Within ML-r2SCAN meta-GGA, a neutral O vacancy in high-temperature cubic barium sulfate (μ_O at the O-rich limit) is found to have a ΔE_f of 2.73 eV. Within ML-r2SCAN meta-GGA, a neutral O vacancy in RbGaMo2O8 (P-3m1, no. 164) (μ_O at the O-rich limit) is found to have a ΔE_f of 4.92 eV.